Neural-network predictions for materials that may not exist (not calculations).

LiCa2HfN3 in Pmmn, no. 59 by ML-r2SCAN meta-GGA -> estimated band-gap energy 1.79 eV
TePd15Se in P-4m2, no. 115 by ML-r2SCAN+rVV10 -> estimated band-gap energy 0.00 eV